Estimated by a model fitted to DFT

Formula & Functional & Remark & Separation work [J/m²] \\
\hline
orthorhombic Pd7Se4 (100) grown on tetragonal ZrO2 (001) & ML-r²SCAN+rVV10 & this method failed a lab check: work of separation & 1.06 \\
tetragonal MoO2 (100) grown on monoclinic TaSe3 (001) & ML-r²SCAN+rVV10 & - & 0.29 \\
rhombohedral Zr3O (0001) grown on hexagonal WSe2 (0001) & ML-r²SCAN+rVV10 & this method failed a lab check: work of separation & 1.9 \\
cubic Li3Sb (110) grown on cubic Si (110) & ML-r²SCAN+rVV10 & - & 1.42 \\
P4/nmm ZrSiS(001) on Pnma PtGe(001) & ML-r²SCAN+rVV10 & - & 0.84 \\
Fm-3m Co2MnGe(110) on Pnnm FeSe2(101) & ML-r²SCAN+rVV10 & this method failed a lab check: work of separation & 2.03 \\
δ-Ni2Si (100) grown on orthorhombic AlGaN2 (010) [wurtzite (10-10)] & ML-r²SCAN+rVV10 & this method failed a lab check: work of separation & 2.66 \\
orthorhombic Cr3C2 (001) grown on tetragonal AlInAs2 (001) [zincblende (100)] & ML-r²SCAN+rVV10 & this method failed a lab check: work of separation & 2.08 \\